Surrogate-model predictions for known or invented materials.

[ML-r²SCAN on a learned potential's paths] NdRh2B2 in I4/mmm, interstitial boron diffusion, path: the easiest: migration barrier = 1.59 eV
[ML-HSE06 on a learned potential's paths] Ba4Zr3PbO12 in I4mm, oxygen diffusion via vacancies, ion charge: -2, path: the easiest: migration barrier = 0.71 eV
[ML-HSE06 on a learned potential's paths] NaBiSi2O6 in C2/c, O migration by the vacancy mechanism, charge: -2, path: the easiest: migration barrier = 0.76 eV
[ML-HSE06 on a learned potential's paths] HHgF3 in Pm-3m, hydrogen diffusion via vacancies, ion charge: 1, path: the easiest: migration barrier = 0.75 eV
[ML-r²SCAN on a learned potential's paths] Rb2S in Fm-3m, interstitial rubidium diffusion, ion charge: 1, path: the easiest: migration barrier = 0.31 eV
[ML-r²SCAN on a learned potential's paths] Mg2CdSe3 in P2_1, interstitial magnesium diffusion, ion charge: 2, path: the easiest: migration barrier = 0.73 eV
[ML-HSE06 on a learned potential's paths] bixbyite-type Bi2O3, oxygen diffusion via vacancies, ion charge: -2, path: the easiest: migration barrier = 0.64 eV
[ML-r²SCAN on a learned potential's paths] HfSn7O16 in Immm, O migration by the vacancy mechanism, charge: -2, path: the easiest: migration barrier = 1.29 eV
[ML-r²SCAN on a learned potential's paths] La2P in Pbcn, phosphorus diffusion via vacancies, path: the easiest: migration barrier = 1.71 eV
[ML-HSE06 on a learned potential's paths] C3H3O2Br in Cmc2_1, oxygen diffusion via vacancies, ion charge: -2, path: the easiest: migration barrier = 0.81 eV
[ML-HSE06 on a learned potential's paths] Nd3Si2Se8Br in C2/c, Br migration by the vacancy mechanism, charge: -1, path: the easiest: migration barrier = 1.46 eV
[ML-HSE06 on a learned potential's paths] BaNi3Se4 in Cm, barium diffusion via vacancies, ion charge: 1, path: the easiest: migration barrier = 1.01 eV
[ML-r²SCAN+rVV10 on a learned potential's paths] K3SbSe3 in P2_13, interstitial antimony diffusion, ion charge: 3, path: the easiest: migration barrier = 0.40 eV
[ML-r²SCAN on a learned potential's paths] CdZnTeS in R3m, interstitial zinc diffusion, ion charge: 1, path: the easiest: migration barrier = 0.53 eV
[ML-HSE06 on a learned potential's paths] AlGaN2 in R-3m, nitrogen diffusion via vacancies, ion charge: -3, path: the easiest: migration barrier = 2.54 eV
[ML-HSE06 on a learned potential's paths] HgZn4Se5 in R3m, Se migration by the interstitial mechanism, path: the easiest: migration barrier = 0.30 eV
[ML-HSE06 on a learned potential's paths] CdZn4S5 in I-4m2, S migration by the interstitial mechanism, path: the easiest: migration barrier = 0.49 eV
[ML-r²SCAN on a learned potential's paths] Rh2S3 in Pbcn, Rh migration by the vacancy mechanism, charge: 3, path: the easiest: migration barrier = 2.70 eV
[ML-r²SCAN on a learned potential's paths] MgBeHfO4 in Pnma, Hf migration by the vacancy mechanism, charge: 2, path: the easiest: migration barrier = 2.81 eV
[ML-HSE06 on a learned potential's paths] Mg2CdO3 in P-3m1, Cd migration by the vacancy mechanism, charge: 3, path: the easiest: migration barrier = 1.08 eV
[ML-r²SCAN on a learned potential's paths] AgGaS2 in Pmn2_1, interstitial silver diffusion, ion charge: 1, path: the easiest: migration barrier = 0.07 eV
[ML-r²SCAN+rVV10 on a learned potential's paths] La4S3 in R-3m, interstitial lanthanum diffusion, path: the easiest: migration barrier = 0.82 eV
[ML-r²SCAN on a learned potential's paths] Fe3Co2Si in C222_1, iron diffusion via vacancies, path: the easiest: migration barrier = 0.94 eV
[ML-r²SCAN+rVV10 on a learned potential's paths] NaTaWO6 in Pnma, oxygen diffusion via vacancies, path: the easiest: migration barrier = 0.80 eV